Estimates, from a fitted model

compound | ML-estimated Debye temperature [K]
AsNi2 | 298
Ga2BaO2 | 305
AlMnSb3 | 236
Ni3O | 385
PrZrP3O8 | 380
Ni13Ba | 379
Sn2Ir2Gd | 211
hexagonal RhInLa (P-62m) | 210
K0.95Ni1.59Cu0.27Se2 | 200
HoSiRu2O | 348
AgDyAs2 | 257
CeScTiNbV | 227
BaFe12B6 | 519
Si9MnNi10 | 470
LaH2IO2 | 232
Ba2MgBiO6 (P21/c) | 400
Mg2Li3SbS6 | 321
HoS3 | 265
AlSiAu2 | 187
FeIn2Ce | 208
SrAl3.4Si0.6 | 371
Be2La3As6 | 313
BiCo2Al9 | 395
CuSnSb | 214